{"formula": "K2In2Fe2P4O16(OH)2", "sg": "P-1", "xc": "ML-DFT (r2SCAN)", "predicted direct-gap volume deformation potential aV [eV]": -1.1}
{"formula": "Sc₁₀FeAs₃S₃", "sg": "Cmmm", "xc": "ML-DFT (r2SCAN)", "αs (opaque sample) [%]": 54}